## β-Al0.75In0.25GaO3/β-AlGaO3 on β-Al1.5In0.5O3(001)
an ML model of a dielectric-dependent hybrid + spin-orbit coupling results
remark: this method failed a lab check
conduction band offset ΔEc (positive if lower in β-Al0.75In0.25GaO3): 0.46 eV

## glassy Ge0.6Ba0.4O1.6
ML-r²SCAN with HSE06's shift results
remark: a learned potential made the glass; this method failed a lab check
estimated optical band gap Eg from the Tauc plot: 4.54 eV

## RbPbBr3 (Pnma)
ML-HSE06 results
high-frequency dielectric constant ε∞: 3.80

## P6/mmm YSi2(10-10) on I41/amd ThSiO4(100)
ML-r²SCAN+rVV10 results
remark: this method failed a lab check
work of separation W_sep: 0.81 J/m^2

## CsNaS (P4/nmm)
ML-r²SCAN+rVV10 results
remark: without LO-TO splitting
highest optical phonon frequency at Γ: 235 cm⁻¹

## Cr5Sr2N (R-3m)
ML-r²SCAN results
E_form: -0.04 eV/atom

## TiGeNOF9 (Pm-3)
ML-QSGW results
estimated VBM–CBM gap: 9.64 eV

## F-43m aluminum phosphide (100)/Pnma calcium orthogermanate (100) heterointerface
ML-r²SCAN+rVV10 with HSE06 band edges results
valence band offset ΔEv (positive if lower in Ca2GeO4): 3.19 eV